Compound & Space group & Theory & Result \\
\hline
SnSeS & P-1 & ML-r2SCAN meta-GGA & electronic permittivity by r2SCAN 6.72 \\
BiNiO5As & P-1, triclinic & ML-HSE06 hybrid DFT & electronic permittivity 4.05 \\